Properties predicted by machine learning (not simulated directly)

Task: estimate the ML-r2SCAN+rVV10 result for amorphous Si98P2 oxide (remark: a learned potential made the glass).
Answer: formation energy -3.0 eV/atom

Task: estimate the ML-r2SCAN+rVV10 result for the CrPSe<sub>3</sub> homobilayer (remark: this method failed a lab check).
Answer: work of separation 0.29 J/m²

Task: estimate the ML-r2SCAN+rVV10 result for a neutral O vacancy in CuYMo6Se6O2 (P1) (O-rich).
Answer: formation energy 4.8 eV

Task: estimate the ML-r2SCAN with hybrid band edges result for a-Sc<sub>0.6</sub>Ga<sub>0.4</sub>O<sub>1.5</sub>/ML MoS<sub>2</sub> (remark: a learned potential made the glass; this method failed a lab check).
Answer: electron barrier 2.0 eV

Q: What does ML-DFT-r2SCAN give for RaSi<sub>2</sub>Ga<sub>4</sub> (I4/mmm, tetragonal)?
A: The shear modulus is 26 GPa.

Q: What does ML-r2SCAN with HSE06's shift give for amorphous Zr62Ga23W15 oxide (remark: a learned potential made the glass; this method failed a lab check)?
A: The predicted Tauc gap is 4.3 eV.

Q: What does an ML model of a dielectric-dependent hybrid + spin-orbit coupling give for La0.5Bi0.5YO3/Sr0.5Pb0.5HfO3 on NdGaO3(001) (remark: this method failed a lab check)?
A: The hole barrier from the first layer into the second is 0.2 eV.

Q: What does ML-r2SCAN+rVV10 give for non-crystalline 24B<sub>2</sub>O<sub>3</sub>–39.7MgO–13Al<sub>2</sub>O<sub>3</sub>–23.3HfO<sub>2</sub> (mol%) (remark: a learned potential made the glass)?
A: The density is 4.2 g/cm³.